crystal & symmetry & system & functional & remark & result \\
\hline
amorphous Ta46La33Y21 oxide & - & - & ML-r2SCAN & a learned potential made the glass & predicted gap with tail states 4.01 eV \\
Ba4Sb2Se & I-42d, No. 122 & (001) surface plane & ML-r2SCAN & - & γ_surf 0.51 J m-2 \\